Surrogate-model predictions for materials that may not exist (not first-principles results).

We ran ML-r²SCAN+rVV10 with HSE06 band edges on TaN(101̄1) [P6̄2m]/cubic NaBr(100) (remark: this method failed a lab check) and found that its p-SBH is 3.9 eV.
When Hf2Pd9Ti [P4/mmm] is calculated with ML-DFT (r2SCAN), the bare intraband plasma frequency ħω_p is 2.3 eV.
When Cd2BeTe3 [P21/c] (at 300 K) is calculated with ML-DFT (r2SCAN), the percentage of lattice thermal conductivity from wave-like tunnelling is 5.
When Ca₇NiMn₆O₁₄ [R3̄] is calculated with ML-hybrid DFT (HSE06), the saturation magnetisation μ_0M_s is 0.00 T.
We ran ML-r²SCAN+rVV10 on orthorhombic Ti₆Ge₅(010) on top of tetragonal YB₄(100) and found that its V_CPD is 0.3 eV.
We ran ML-DFT (r2SCAN) on Pd₃Au₄Al₄ [Immm] and found that its lowest volume plasmon energy Ep is 15 eV.
When Li4TiS4 [I-42m] (at 300 K) is calculated with ML-DFT (r2SCAN), the percentage of lattice thermal conductivity from wave-like tunnelling is 7.
When MgTiN₂ [I4̄2d] is calculated with ML-DFT (r2SCAN), the magnitude of dh is 0.1 pC/N.
When K₂YRbCl₆ [Pc] is calculated with ML-r²SCAN+rVV10, the electron effective mass along the c axis is 3 m_e.
When Ir2SnBi [P-6m2] is calculated with ML-DFT (r2SCAN), the ε2^inter(0.5 eV) is 24.
We ran ML-DFT (r2SCAN) on Sr₂PdCu₃Sn₄ [P4̄m2] and found that its figure of merit ρλ along the optimal transport axis is 11 ×10⁻¹⁶ Ω m².
We ran ML-r²SCAN with spin–orbit coupling on CaCd₅H₁₂ [C2/m] and found that its coefficient α of the linear-in-k spin splitting in the conduction band is 0.000 eV Å.
When Fe6N [R-3m] is calculated with ML-DFT (r2SCAN), the universal anisotropy is 0.6.
When RbK₂Sn₂Cl₇ [Imm2] is calculated with ML-r²SCAN+rVV10, the ΔE(VB1–VB2) is 0.87 eV.
We ran ML-DFT (r2SCAN) on ZnAl₄As₄S [R3m] and found that its Debye temp. is 396 K.
We ran ML-r²SCAN+U shifted to the HSE06 gap on MoTeO4 [P21/c] and found that its photon energy hν at the 1 per micron onset of direct absorption is 2.7 eV.